Estimates from a network trained on simulations for real and hypothetical materials

- junction between In0.5Al0.1875Ga0.3125As and GaAsSb (50% Sb) (substrate: Al0.9375Ga0.0625As(001)): ML-HSE06+SOC (remark: this method failed a lab check) valence band offset (first layer relative to the second layer) -0.57 eV
- junction between InAlAs (50% In) and Hg0.3125Cd0.6875S0.375Se0.625 (substrate: GaSb(001)): ML-HSE06+SOC (remark: this method failed a lab check) valence band offset (first layer relative to the second layer) 0.55 eV
- junction between AlAsSb (6.25% Sb) and CdSTe (25% Te) (substrate: Al0.5Ga0.5As0.25Sb0.75(001)): ML-HSE06+SOC (remark: this method failed a lab check) valence band offset (first layer relative to the second layer) 0.59 eV
- Zn0.3125Cd0.25Mg0.4375S/Zn0.625Cd0.375S on Ge(110): ML-HSE06+SOC (remark: this method failed a lab check) valence band offset (first layer relative to the second layer) -0.39 eV
- junction between InGaSb (12.5% In) and AlGaSb (18.75% Al) (substrate: GaSb(001)): ML-HSE06+SOC (remark: this method failed a lab check) valence band offset (first layer relative to the second layer) 0.13 eV
- junction between SiGe (71.875% Ge) and Si0.1875Ge0.71875Sn0.09375 (substrate: Si0.25Ge0.75(001)): ML-HSE06+SOC (remark: this method failed a lab check) valence band offset (first layer relative to the second layer) -0.31 eV
- ZnS0.5625Te0.4375/GaAs0.6875Sb0.3125 on GaAs(001): ML-HSE06+SOC (remark: this method failed a lab check) valence band offset (first layer relative to the second layer) -0.93 eV
- junction between ZnSeTe (93.75% Te) and In0.9375Al0.0625As0.6875Sb0.3125 (substrate: GaSb(110)): ML-HSE06+SOC (remark: this method failed a lab check) valence band offset (first layer relative to the second layer) -0.47 eV
- junction between Al0.6875Ga0.3125P0.8125Sb0.1875 and InAlP (31.25% In) (substrate: GaAs(001)): ML-HSE06+SOC (remark: this method failed a lab check) valence band offset (first layer relative to the second layer) 0.50 eV
- Zn0.375Cd0.625Se/In0.5Al0.5As on Zn0.75Cd0.25Se(110): ML-HSE06+SOC (remark: this method failed a lab check) valence band offset (first layer relative to the second layer) -0.62 eV
- junction between In0.25Al0.1875Ga0.5625N and InGaN (37.5% In) (substrate: GaN(0001)): ML-HSE06+SOC (remark: this method failed a lab check) valence band offset (first layer relative to the second layer) -0.25 eV
- junction between In0.625Ga0.375As0.6875P0.3125 and InSb (substrate: InP(001)): ML-HSE06+SOC (remark: this method failed a lab check) valence band offset (first layer relative to the second layer) -1.21 eV
- junction between AlPSb (25% Sb) and InAlAs (87.5% In) (substrate: InP(001)): ML-HSE06+SOC (remark: this method failed a lab check) valence band offset (first layer relative to the second layer) -0.22 eV
- junction between InGaAs (37.5% In) and Ge (substrate: GaAs(110)): ML-HSE06+SOC (remark: this method failed a lab check) valence band offset (first layer relative to the second layer) -0.37 eV
- junction between Al0.25Ga0.75As0.875Sb0.125 and In0.3125Al0.375Ga0.3125As0.5Sb0.5 (substrate: GaSb(001)): ML-HSE06+SOC (remark: this method failed a lab check) valence band offset (first layer relative to the second layer) 0.08 eV
- In0.5625Al0.4375As/Ga0.0625Al0.9375As0.3125Sb0.6875 on GaSb(110): ML-HSE06+SOC (remark: this method failed a lab check) valence band offset (first layer relative to the second layer) -0.25 eV
- junction between Al0.125Ga0.875As0.5625P0.4375 and MgS (substrate: Ge(001)): ML-HSE06+SOC (remark: this method failed a lab check) valence band offset (first layer relative to the second layer) 2.38 eV
- In0.0625Ga0.9375As0.625P0.375/Ge on InAs(001): ML-HSE06+SOC (remark: this method failed a lab check) valence band offset (first layer relative to the second layer) -0.49 eV
- junction between GaAsSb (68.75% Sb) and GaSb (substrate: GaAs(001)): ML-HSE06+SOC (remark: this method failed a lab check) valence band offset (first layer relative to the second layer) -0.28 eV
- Si0.5Ge0.5/Hg0.1875Mg0.8125S on GaAs(110): ML-HSE06+SOC (remark: this method failed a lab check) valence band offset (first layer relative to the second layer) 2.16 eV
- In0.8125Ga0.1875P/GaSb on InP(001): ML-HSE06+SOC (remark: this method failed a lab check) valence band offset (first layer relative to the second layer) -1.19 eV
- junction between CdSe and InAs (substrate: InP(001)): ML-HSE06+SOC (remark: this method failed a lab check) valence band offset (first layer relative to the second layer) -0.83 eV
- junction between ZnO and In0.1875Al0.375Ga0.4375N (substrate: Al0.125Ga0.875N(10−10)): ML-HSE06+SOC (remark: this method failed a lab check) valence band offset (first layer relative to the second layer) 0.16 eV
- junction between In0.1875Al0.0625Ga0.75N and AlGaN (56.25% Al) (substrate: ZnO(0001)): ML-HSE06+SOC (remark: this method failed a lab check) valence band offset (first layer relative to the second layer) 0.36 eV